A fitted model's guesses (not simulated directly).

compound  space group  functional  E_f [eV per atom]
La3BaPuO4Te  Pm  ML-HSE  -2.76